These calculated values have been blurred a little, so none is exact

* polar orthorhombic HfO2, C_O substitution paired with strontium on the hafnium site: approximate HSE06 (0/-1) level measured from the valence band maximum 3.38 eV
* wurtzite GaN, single Mn atom replacing Ga in the first coordination shell of C at a site normally held by N: approximate HSE06 binding energy of the complex formed via C_N(0) + Mn_Ga(+1) → C_N–Mn_Ga(+1) 1.79 eV
* crystalline InGaZnO4, with Ga and Zn ordered in rows, interstitial H adjacent to one H atom in an interstitial position: approximate HSE06 (remark: at or just beyond a band edge in HSE06) +2/0 level relative to the VBM 2.74 eV
* zinc-blende SiGe, B substituting for Ge paired with a missing Si atom, an ordered alloy: approximate HSE06 energy lowering upon pairing, B_Ge(-1) + v_Si(+1) → B_Ge–v_Si(0) 0.52 eV
* α-quartz SiO2 (space group P3221), nearest-neighbor pair of a Ga atom occupying a Si site and C at a Si site: approximate HSE06 (remark: the host may rearrange around C_Si–Ga_Si(+1)) +1/0 level relative to the VBM 0.39 eV
* m-ZrO2, gallium atom occupying a zirconium site paired with a magnesium atom occupying a zirconium site: approximate HSE06 (remark: the host may rearrange around Ga_Zr–Mg_Zr(-1)) binding energy (positive if they attract) (Ga_Zr(-1) + Mg_Zr(0) → Ga_Zr–Mg_Zr(-1)) 0.82 eV
* 4H-SiC, one Be atom in place of a host Si atom as a nearest neighbour of an extra F atom between lattice sites: approximate HSE06 (remark: the host may rearrange around Be_Si–F_i(+1); Be_Si–F_i can rearrange into a lower defect) fixed-charge binding energy for Be_Si(0) + F_i(+1) → Be_Si–F_i(+1) 2.39 eV
* rhombohedral LaAlO3 (space group R-3c), F on O's site next to N on O's site: approximate HSE06 binding energy associated with F_O(+1) + N_O(-1) → F_O–N_O(0) 0.13 eV
* diamond (C), nearest-neighbour configuration of one O atom in place of a host C atom and C at an interstitial site: approximate HSE06 complex binding energy, O_C(0) + C_i(0) → O_C–C_i(0) 9.62 eV
* bixbyite In2O3, Hf_In substitution next to a Zn_In substitution: approximate HSE06 complex binding energy with E_F at mid-gap 0.79 eV
* ZrSiO4 (space group I41/amd), interstitial Mn atoms with charge +3, zircon-type, unpaired electrons: 4: approximate r2SCAN migration barrier (along [0 0 1]) 0.65 eV
* quartz-type GeO2, P on the Ge sublattice adjacent to the Al-on-Ge substitution: approximate HSE06 binding energy (positive if they attract) (Al_Ge(0) + P_Ge(+1) → Al_Ge–P_Ge(+1)) 1.04 eV